{"compound": "Zr8BaIr24Ga15 intermetallic", "space_group": "P2_1/m", "method": "ML-r2SCAN meta-GGA", "V/N [Å^3/atom]": 16.1}
{"compound": "lanthanum arsenide LaAs5", "space_group": "P6/mmm", "method": "ML-r2SCAN meta-GGA", "V/N [Å^3/atom]": 23.9}
{"compound": "barium gold silicide BaAu2Si2", "space_group": "P2_1/m", "method": "ML-r2SCAN+rVV10", "V/N [Å^3/atom]": 21.6}
{"compound": "H5 Mo2 N8 Re3 S2", "space_group": "Amm2", "method": "ML-r2SCAN+rVV10", "V/N [Å^3/atom]": 10.17}
{"compound": "As2 Au1 Sb1", "space_group": "R3m", "method": "ML-r2SCAN meta-GGA", "V/N [Å^3/atom]": 24.2}
{"compound": "In2Ni3Ga3 intermetallic", "space_group": "Pmmm", "method": "ML-r2SCAN meta-GGA", "V/N [Å^3/atom]": 15.4}
{"compound": "ruthenium osmium iridium boride RuOs2IrB6", "space_group": "P3m1", "method": "ML-r2SCAN meta-GGA", "V/N [Å^3/atom]": 9.59}
{"compound": "zinc iridium gold selenide ZnIr2Au6Se13", "space_group": "P6_3/m", "method": "ML-r2SCANh", "V/N [Å^3/atom]": 23.7}